Compound & Symmetry & System & Method & Migration barrier [eV] \\
\hline
CaF2 & #136 & vacancy-mediated F self-diffusion, ion charge: -1, path: the easiest & ML-HSE06 on a learned potential's paths & 0.3 \\
CsHO7S2 & #2 & vacancy-mediated O self-diffusion, ion charge: -2, path: the easiest & ML-r2SCAN on a learned potential's paths & 0.5 \\